Estimates, from a fitted model

For each compound: ML-estimated band gap [eV]; ML-estimated bulk modulus [GPa]; ML-estimated Debye temperature θ_D [kelvins]
Te0.64Se0.36: 0.78 20 160
RuSi0.23Ge0.77: 0.17 180 390
NiP4: 0.40 120 520
TlSi0.2Ge0.8S2: 2.20 22 160
AlI2.4Cl0.6: 4.23 8 100
Rb6ZnSe4: 2.66 19 150
Nd1.96Pr0.04O3: 4.76 140 360
Sn0.38Au1.62S: 1.29 46 120
Sn5(Ga2Se5)2: 1.38 35 200
La4InAsS9: 2.26 55 270
KLa0.5Dy0.5S2: 3.69 43 280
Ce0.79Ti0.21O2: 2.98 190 450
Nd2CrO6: 2.35 110 360
Sr6BiB3S12: 2.39 39 240
Ho3WO6Cl3: 3.63 120 330
Ta2Sr5P3Te4N9: 1.67 67 280